# Estimates from a network trained on simulations (not calculations)

Compound; Symmetry; System; Method; Remark; Result
Sr3Fe2O5; #71; -; ML-r2SCAN; without LO-TO splitting; ω_max(Γ) 563 cm⁻¹
I41/a CaWO4(001) on R-3m CdCN2(01-12); -; -; ML-r2SCAN+rVV10 with HSE06 band edges; -; VBM of CaWO4 relative to CdCN2 -2.6 eV
Nb3V9Si2C8; #31; v_C× center, C-rich regime; ML-r2SCAN; -; formation energy E_f 0.6 eV
Ta2VPtN; #123; -; ML-r2SCAN; -; α_V/3 at room temperature 6 ×10⁻⁶ K⁻¹
V7Zn3CuNi5Mo2; Immm; -; ML-r2SCAN; -; incompressibility 186 GPa
Im-3m Ta(110) on P4/nmm LaOF(001); -; -; ML-r2SCAN+rVV10 with HSE06 band edges; this method failed a lab check; n-type Schottky barrier height 2.6 eV
Rb2LiCaCl5; Cmc21; -; ML-HSE06; -; estimated bandgap energy 6.5 eV
Lu3MoO6Cl3(10-10); #176; -; ML-r2SCAN; -; E_vac − E_VBM 7.5 eV
KTaO3/La0.5Y0.5ScO3 on NaNbO3(001); -; -; an ML model of a dielectric-dependent hybrid + SOC; this method failed a lab check; VBM of KTaO3 relative to La0.5Y0.5ScO3 -0.3 eV
Ca2YPaSb4; #10; -; ML-HSE06; -; estimated bandgap energy 0.3 eV
Hf/AlGaSb2(110) Schottky junction; -; -; ML-r2SCAN; -; γ_int 0.2 J m⁻²
amorphous Ti0.59Y0.25Hf0.16Ox; -; -; ML-r2SCAN+rVV10; a learned potential made the glass; tensile modulus 127 GPa
SrAgSF(101); #129; from the bulk band edges; ML-HSE06; -; E_vac − E_VBM 5.0 eV
Zr3O3N2; #19; Cr_Zr center; ML-r2SCAN with HSE06 band edges; further charges may be stable; (0/−1) CTL above the VBM 1.6 eV
C10H10Br2N2O3; P-1; -; ML-r2SCAN; without LO-TO splitting; ω_max(Γ) 3217 cm⁻¹
CaCd2F6(2-1-14); #151; -; ML-r2SCAN+rVV10; -; surface formation energy 0.8 J m⁻²